amorphous Si29As9Te51S11
functional: ML-r2SCAN+D3
remark: a learned potential made the glass
formation energy: -0.06 eV/atom